Output of a DFT surrogate for real and hypothetical materials (not first-principles results):

At the ML-r2SCAN level, monoclinic V6SiC3 (P21/m) shows a reflectance (550 nm) of 53.9 %.